Surrogate-model predictions

We ran surrogate r2SCAN on Sr_Ga + V_Ga complex, q = -4 in GaAs (zinc-blende) and found that its migration barrier is 2.44 eV.